Surrogate-model predictions

{"compound": "orthorhombic BaPdS2(010) with a tetragonal Nb21S8(100) overlayer", "method": "estimated r2SCAN+rVV10", "remark": "this method failed a lab check: work of separation", "interface separation energy [J/m²]": 1.92}
{"compound": "hexagonal K3Sb(0001) with a hexagonal K3As(10-10) overlayer", "method": "estimated r2SCAN+rVV10", "interface separation energy [J/m²]": 0.46}
{"compound": "zircon-type HfSiO4(100) with an orthorhombic SrZnO2(001) overlayer", "method": "estimated r2SCAN+rVV10", "interface separation energy [J/m²]": 2.38}
{"compound": "rhombohedral AlF3(10-14) with an α-Pt2Si(112) overlayer", "method": "estimated r2SCAN+rVV10", "remark": "this method failed a lab check: work of separation", "interface separation energy [J/m²]": 0.33}
{"compound": "tetragonal FePt(001) with a rhombohedral Pd20Te7(01-12) overlayer", "method": "estimated r2SCAN+rVV10", "interface separation energy [J/m²]": 3.41}
{"compound": "C15 YRh2(110) with a hexagonal Nb2GaC(0001) overlayer", "method": "estimated r2SCAN+rVV10", "interface separation energy [J/m²]": 4.84}
{"compound": "rhombohedral Al4C3(0001) with an orthorhombic Y3Ge5(001) overlayer", "method": "estimated r2SCAN+rVV10", "remark": "this method failed a lab check: work of separation", "interface separation energy [J/m²]": 0.93}
{"compound": "trigonal Sc2C(10-10) with a tetragonal Ta2Si(112) overlayer", "method": "estimated r2SCAN+rVV10", "interface separation energy [J/m²]": 2.83}
{"compound": "antiperovskite Ti3AlN(110) with a rhombohedral Bi(0001) overlayer", "method": "estimated r2SCAN+rVV10", "interface separation energy [J/m²]": 2.58}
{"compound": "hexagonal LiPd(0001) with a hexagonal La(0001) overlayer", "method": "estimated r2SCAN+rVV10", "interface separation energy [J/m²]": 3.32}
{"compound": "Cmcm ZrSi(001) on I4/mmm TiAl3(112)", "method": "estimated r2SCAN+rVV10", "interface separation energy [J/m²]": 2.99}
{"compound": "cubic AlAs(110) with a monoclinic Pt3Si(10-1) overlayer", "method": "estimated r2SCAN+rVV10", "remark": "this method failed a lab check: work of separation", "interface separation energy [J/m²]": 2.05}
{"compound": "Fm-3m LaSe(100) on P63/mmc SrAgP(10-12)", "method": "estimated r2SCAN+rVV10", "remark": "this method failed a lab check: work of separation", "interface separation energy [J/m²]": 1.11}
{"compound": "trigonal CaMg2Sb2(0001) with an orthorhombic SrSi6N8(010) overlayer", "method": "estimated r2SCAN+rVV10", "interface separation energy [J/m²]": 1.17}
{"compound": "I4/mmm Ca4P2O(001) on Pm-3m RbCaF3(100)", "method": "estimated r2SCAN+rVV10", "interface separation energy [J/m²]": 1.14}
{"compound": "monoclinic TiS3(001) with a CsCl-type HoHg(100) overlayer", "method": "estimated r2SCAN+rVV10", "remark": "this method failed a lab check: work of separation", "interface separation energy [J/m²]": 3.47}